Estimates, from a fitted model

ML-estimated phonon thermal conductivity [W/m·K]
Zr<sub>5</sub>Sr<sub>3</sub>Se, 2.32
EuCuSi, 5.7
Yb<sub>0.94</sub>Ru<sub>1.6</sub>Fe<sub>2.4</sub>Sb<sub>12.07</sub>, 1.26
Cmcm Y2.85Al0.15SbO7, 2.05
Ca<sub>5</sub>In<sub>2</sub>P<sub>6</sub>, 2.33
InSnS3, 1.55
CaRu<sub>4</sub>As<sub>4</sub>S, 4.35
Cc SiSnPd, 4.17
RuGe<sub>0.08</sub>Sb<sub>2</sub>Te<sub>0.92</sub>, 1.41
YbMg<sub>2</sub>Sn<sub>2</sub>, 2.68
RhSb<sub>2</sub>S, 4.89
La<sub>0.89</sub>Ga<sub>11.419</sub>Fe<sub>4</sub>Rh<sub>0.601</sub>, 2.48
Tl0.59Sn0.6Se0.4Te0.41, 0.441
EuCd2Bi2, 1.30
ordered Ca<sub>0.5</sub>Sr<sub>0.5</sub>Sn, 1.75